Source of all values: a machine-learned model estimating the named method's output, not calculations or measurements. Some random noise has been added.

The table lists the ML-predicted HSE06 E_bind for neutral defects (> 0 is attractive) for the Sb–Ge complex (Sb_Al–Ge_La) in rhombohedral LaAlO3 as about 2.0 eV.
According to ML-predicted r2SCAN+rVV10, the relaxed work of adhesion for Ni(111)/baddeleyite-type ZrO2(001) with oxygen at 1/3 monolayer coverage between film and substrate (remark: this method failed a lab check: a work of adhesion's change between two substrates) equals about 1.1 J m-2.
If you need the pair binding energy for neutral pair from neutral constituents (positive means attraction) for the W_i–Cr_Si complex in diamond cubic Si, ML-predicted HSE06 gives 2.51 eV.
Turning to a layer of K(110) on a substrate of MgO(110) with chlorine at 2.17 monolayer coverage sandwiched between them (remark: this method failed a lab check: a work of adhesion's change between two substrates), the ML-predicted r2SCAN+rVV10 impurity-modified work of separation amounts to 0.2 J m-2.
For a single platinum interstitial sitting between the RhGa film and the Si(100) surface (remark: an idealized interface), the interface segregation energy (referenced to the dopant inside the semiconductor, negative if the best interface site attracts it) expected from ML-predicted r2SCAN is -2.7 eV.
The entry for the Sn(100)/Mo2N(101) interface after the addition of 11.8 atoms of hydrogen per square nanometre (remark: not checked against measurements) records the ML-predicted r2SCAN relaxed separation work (lower of the values for leaving the impurity on the film or on the substrate) as 0.4 J m-2.
The entry for the Cl(i)-Mo(B) complex in c-boron nitride records the ML-predicted HSE06 binding energy (positive if they attract) (between neutral defects) as 0.97 eV.
The entry for the complex formed when the aluminum interstitial joins the B2V complex in diamond-cubic Ge (Fd-3m) (remark: all defects neutral) records the ML-predicted HSE06 incremental interstitial binding energy as 6.0 eV.
This section concerns the NiAl(110)-on-CoSi2(111) interface carrying chlorine at 0.62 monolayer coverage (remark: this method has passed no lab check, and failed one on pairs that react), whose relaxed separation work in ML-predicted r2SCAN+rVV10 is 0.8 J m-2.
Applied to the Br_C–Co_C pair in carbon (C) (No. 227), ML-predicted HSE06 gives the complex binding energy for neutral defects (positive if bound) as 5.3 eV.
Method: ML-predicted HSE06; property: pair binding energy for neutral defects (energy cost of separating the pair); structure: a bromine–cadmium defect pair (BrO–CdZn) in InGaZnO4 (indium gallium zinc oxide) (P2/m, no. 10, an ordered alloy); value: 0.93 eV.
For the film-substrate work of separation (including relaxation, with the impurity remaining on the surface where it is more stable) for a layer of Tl(0001) on a substrate of Ti-terminated Ti2AlN(0001) with a sheet density of 7.0e14 carbon atoms per cm² sandwiched between them (remark: this method has passed no lab check, and failed one on pairs that react), the ML-predicted r2SCAN+rVV10 value is about 2.0 J m-2.
The ML-predicted r2SCAN+rVV10 functional places the relaxed film-substrate work of separation for an interface holding 12.7 manganese atoms per square nanometre between Ca(001) and ScB2(10-11) (remark: this method has passed no lab check, and failed one on pairs that react) at 2.5 J m-2.
